Machine-learning estimates, not calculations

Formula & System & Functional & Migration barrier [eV] \\
\hline
4H-carborundum & C-vacancy-assisted migration of C-site Ru, q = +1 & estimated r2SCAN & 5 \\